Properties predicted by machine learning for materials that may not exist (not simulated directly):

Q: What does ML-r²SCAN+rVV10 give for Ca₂In₃La₃ intermetallic (Pmmm, no. 47)?
A: The formation energy is -0.5 eV/atom.

Q: What does ML-r2SCAN give for the (101̄) CeSc₈Ge₂S₈ surface (C2, no. 5)?
A: The work function is 3.2 eV.

Q: What does ML-r²SCAN+rVV10 with HSE06 band edges give for P-6m2 WC(11-20) on Amm2 BaTiO3(100) (remark: this method failed a lab check)?
A: The electron barrier is 0.5 eV.

Task: estimate the ML-HSE06 result for amorphous Ti₀.₅₅Si₀.₃₁Y₀.₁₄O₁.₉₃ (remark: a learned potential made the glass).
Answer: estimated gap with tail states 4.3 eV

Task: estimate the ML model of a dielectric-dependent hybrid with spin–orbit coupling result for the β-Al₀.₂₅In₀.₅Ga₁.₂₅O₃–β-AlGa₀.₇₅In₀.₂₅O₃ heterointerface on β-Al₀.₂₅In₀.₂₅Ga₁.₅O₃(010) (remark: this method failed a lab check).
Answer: electron barrier from the first layer into the second 0.9 eV

Q: What does ML-r²SCAN+rVV10 give for Bi(0001) bonded to V-terminated SrVO₃(001) (remark: this method failed a lab check)?
A: The work of separation is 0.5 J/m².

Q: What does ML-r2SCAN give for a dilute Sb solute in Sn (Fm-3m)?
A: The heat of solution from its element is 0.2 eV.

Task: estimate the ML-r2SCAN result for amorphous Al₂O₃ covered by largely disordered LuCr, with 4.5 O/nm² at the interface (remark: a learned potential made the glass; this method failed a lab check).
Answer: effective work function 3.2 eV

Q: What does ML-r²SCAN+rVV10 give for the (101) HgAg₂GeSe₄ surface (I4̄2m, no. 121)?
A: The surface energy is 0.4 J/m2.

Task: estimate the ML-r²SCAN+D3 result for amorphous Te₀.₆₈Se₀.₁₅As₀.₁₁Sb₀.₀₆ (remark: a learned potential made the glass).
Answer: estimated gap without tail states 0.9 eV

Task: estimate the ML-r2SCAN result for Rh₃CuIn₂ intermetallic (P4/mmm, no. 123).
Answer: plasma frequency 4.7 eV

Task: estimate the ML-HSE06 with spin–orbit coupling result for the Zn₀.₉₃₇₅Cd₀.₀₆₂₅S₀.₆₈₇₅Te₀.₃₁₂₅–Al₀.₅Ga₀.₅As₀.₅₆₂₅P₀.₄₃₇₅ heterointerface on Ge(110) (remark: this method failed a lab check).
Answer: hole barrier from the first layer into the second -0.3 eV

Task: estimate the ML-r2SCAN result for the (001) facet of Ta₅MnHf₆ intermetallic (Immm, no. 71).
Answer: adsorption energy of H by r2SCAN -1.1 eV

Task: estimate the ML-r2SCAN result for Mg5VN5 (Pbcm).
Answer: mean electron effective mass 1.0 m_e

Q: What does ML-r2SCAN give for the (021) facet of Y₅Ru₃ intermetallic (C2/m, no. 12)?
A: The work function is 2.9 eV.

Q: What does ML-HSE06 give for a molybdenum dopant on an arsenic site in As₂O₅ (P4₁2₁2, no. 92) (remark: further charges may be stable)?
A: The transition level above valence band (+1/0) is 2.5 eV.